Predictions of a model fitted to DFT for real and hypothetical materials

We ran ML-r2SCAN on a-Al77N23 (ρ = 2.738 g/cm³) (remark: a learned potential made the glass) and found that its static dielectric constant is 15.5.
When Hg0.625Mg0.375Se/In0.625Ga0.375As on Al0.875Ga0.125Sb(110) is calculated with ML-HSE06 + spin-orbit coupling (remark: this method failed a lab check), the hole barrier from the first layer into the second is -0.71 eV.
When P63/mmc Ti(0001) on P-421m AgYTe2(001) is calculated with ML-r2SCAN+rVV10 (remark: this method failed a lab check), the work of separation is 2.00 J/m².
We ran an ML model of a dielectric-dependent hybrid + spin-orbit coupling on Sr0.5Ca0.5SnO3/Ba0.5Pb0.5TiO3 on K0.5Ag0.5TaO3(001) (remark: this method failed a lab check) and found that its hole barrier from the first layer into the second is -1.68 eV.
When LaHfSbO6 (P21/c, no. 14) is calculated with ML-HSE06, the estimated band gap is 5.25 eV.
When Tl2ZnIn2Sb5 (C2221, no. 20) is calculated with ML-HSE06, the estimated band gap is 0.00 eV.
We ran ML-r2SCAN+rVV10 on a-Ga38Bi20Te36Se6 (remark: a learned potential made the glass) and found that its density is 5.97 g/cm³.
We ran ML-r2SCAN+rVV10 with HSE06 band edges on ML TiS3/As (01-12) (remark: this method failed a lab check) and found that its electron barrier is 0.28 eV.
When ScAlN2(100) surface (Pna21, no. 33) is calculated with ML-r2SCAN, the surface energy is 1.83 J/m².
When CaZrO3/K0.5Na0.5SbO3 on NaSbO3(001) is calculated with an ML model of a dielectric-dependent hybrid + spin-orbit coupling (remark: this method failed a lab check), the electron barrier from the first layer into the second is -3.82 eV.
We ran ML-HSE06 on the (11-3) surface of La2ScVO6 (P21/c) (from the bulk band edges) and found that its ionization energy is 5.01 eV.
When ScCo3Au2(010) surface (Pmc21, no. 26) is calculated with ML-r2SCAN, the adsorption energy of OH by r2SCAN is -0.59 eV.
When amorphous 47HfO2·40GeO2·13MgO is calculated with ML-r2SCAN with HSE06's shift (remark: a learned potential made the glass; this method failed a lab check), the estimated Tauc gap is 5.09 eV.
We ran ML-r2SCAN+rVV10 on AlPSe2S2 (P1, no. 1) and found that its bulk modulus is 25.9 GPa.
We ran ML-r2SCAN on the Cu–Ga antisite pair in Hf6CuGa2 (P-62m, no. 189) (charge: 0) and found that its energy to exchange two nearby atoms is 0.80 eV.
When amorphous Ga49Sb12Se39 is calculated with ML-HSE06 (remark: a learned potential made the glass), the estimated gap without tail states is 1.99 eV.